{"compound": "Y2GePtAl4", "space_group": "P-62m", "method": "ML-r2SCAN", "volume-normalized absorption cross section of a small nanosphere in water (700–1350 nm) [μm²/μm³]": 4.20}
{"compound": "Zr5Tl3", "space_group": "P63/mcm", "method": "ML-r2SCAN", "volume-normalized absorption cross section of a small nanosphere in water (700–1350 nm) [μm²/μm³]": 4.48}
{"compound": "Sr2Cu5Al5", "space_group": "Pmmm", "method": "ML-r2SCAN", "volume-normalized absorption cross section of a small nanosphere in water (700–1350 nm) [μm²/μm³]": 6.51}
{"compound": "CaZn2P4", "space_group": "I4/mmm", "method": "ML-r2SCAN", "volume-normalized absorption cross section of a small nanosphere in water (700–1350 nm) [μm²/μm³]": 7.55}
{"compound": "Ca3Hf3Zr2Ga4Pt5", "space_group": "P3m1", "method": "ML-r2SCAN", "volume-normalized absorption cross section of a small nanosphere in water (700–1350 nm) [μm²/μm³]": 5.41}
{"compound": "Ta3Ru4Mn", "space_group": "P4/mmm", "method": "ML-r2SCAN", "volume-normalized absorption cross section of a small nanosphere in water (700–1350 nm) [μm²/μm³]": 3.77}
{"compound": "Pd5InS", "space_group": "P4/mmm", "method": "ML-r2SCAN", "volume-normalized absorption cross section of a small nanosphere in water (700–1350 nm) [μm²/μm³]": 3.99}
{"compound": "Y3Ag", "space_group": "Immm", "method": "ML-r2SCAN", "volume-normalized absorption cross section of a small nanosphere in water (700–1350 nm) [μm²/μm³]": 7.09}